# Neural-network predictions for materials that may not exist (not calculations)

ML-r2SCAN+rVV10 on a learned potential's paths gives interstitial Ba diffusion in PaBa2Sb3 in C2/m (ion charge: 3, path: the easiest) an activation barrier for hopping of 0.66 eV. ML-r2SCAN+rVV10 on a learned potential's paths gives interstitial Si diffusion in EuSi2As2 in P6_3/mmc (path: the easiest) an activation barrier for hopping of 0.50 eV.